Al0.6875Ga0.3125As0.6875P0.3125–Mg0.0625Zn0.9375Se heterointerface, strained to GaSb (001) by ML-HSE06 + SOC => predicted band gap E_g of the second layer 1.31 eV
CaMgZnF6 in #163 by ML-r²SCAN => F_vib(50 K) 51.1 meV atom⁻¹
Ca12Sc4Pt3O26 in #217 by ML-r²SCAN => real dielectric function ε_1(633 nm) 4.3
trigonal CaSb2O6(10-12) deposited on cubic SrZrO3(100) by ML-r2SCAN+rVV10 with HSE06 band edges => CBO (film − the substrate) -1.48 eV